These notes report only estimates from a machine-learned model of what the named methods would give, not calculations or measurements. Some random noise has been added.

The table lists the ML-predicted HSE06 neutral-pair binding energy for the first-neighbour pair formed by F at an interstitial site and an extra Al atom between lattice sites in SnO (P4/nmm) as 0.76 eV.
For a system consisting of the nearest-neighbour configuration of a vacancy left by a missing Ge atom and Ag at a site normally held by Ge in Ge, the ML-predicted HSE06 pair binding strength (energy by which the neutral pair lies below its separate neutral constituents) is 1.7 eV.
Going by ML-predicted HSE06, the incremental binding energy (separate cluster and interstitial minus the combined complex, all neutral) for the defect in silicon made by adding the Ti interstitial to a monovacancy with three Ga substituted in its first shell should be about 1.9 eV.
The ML-predicted HSE06 data give the defect-defect binding energy for fluorite CeO2 containing the Nb-on-Ce substitution and Bi occupying one Ce site as nearest neighbours (remark: all defects neutral) as 0.9 eV.
